Estimates, from a fitted model

ML-estimated forbidden gap [eV]:
CeSeCl, 2.10
GaAs0.9Bi0.1, 0.82
GdV0.08ZnAs0.92O, 1.33
Li3.4Al1.6TeO6, 4.67
Y3S2NO, 2.81
NaDyTe2, 2.12
Ba4Ti1.25Pt1.75O10, 2.23
Al4PbS7, 3.23
Rb2ZrCl3.6F0.4Br2, 3.79
Na2Ni(SO3)2, 3.79
KP4Ag11O16, 2.67
LiSb0.9As0.1S2, 1.46
Te0.7InBrSe0.3, 2.16
PbTe0.36O0.09Se0.35S0.2, 0.39
Cu3Sn3Te10, 0.39
Al2Te2Se (space group R-3m), 2.20
CuSbPbS2.24Se0.76, 1.12
Cd0.9Al0.27Sb0.1S0.73, 1.76
CaAs1.5Si0.5, 1.36
Bi0.9Sb0.1SiSe3 (space group R-3), 0.81
Nd4(SiS4)3, 3.01
MgBi1.84Tb0.16O6, 1.96
GaTeAgSe, 1.44
Cd12Si17(Al4O29)2, 5.36
Na3Ca0.82Ba0.18MnN3, 1.09
N3Bi, 2.01
MnSe0.94O0.06 (space group Fm-3m), 2.44
Mn4Cu5Te3O18, 1.67
AsZnO3, 4.28
Ga0.81Fe1.19O3 (space group C2/m), 2.07
EuPbOF3, 3.71
Ca0.25Mg0.75F2, 11.71